Estimates, from a fitted model

# ML-estimated volume per atom of C8H2Cl4Na2O6Ce (C2/c, no. 15): 16.05 Å³
The ML-estimated volume per atom of RbNaWH4O6 is roughly 13.11 Å³.
OK so the Ce-Y compound Ce0.8Y0.2 [R-3m, no. 166] has an ML-estimated linear thermal expansion coefficient of 7.1 10⁻⁶/K.
The ML-estimated linear thermal expansion coefficient of Sn6S13 (tin sulfide) is 12.3 ppm/K at ambient temperature.
Chapter 3 focuses on In0.7Ga0.3N (indium gallium nitride), with an ML-estimated Young modulus of 190 gigapascals.
The ML-estimated volume per atom exhibited by Ce2Na4Ge5O15 is 14.45 Å³.
Example 2.3. Nb2PdS6 (niobium palladium sulfide) [C2/m, no. 12] has an ML-estimated coefficient of thermal conductivity of 15.1 W/(m K).
So the ML-estimated band gap of BaSn2S2.96Te0.04 is 2.0 electron volts.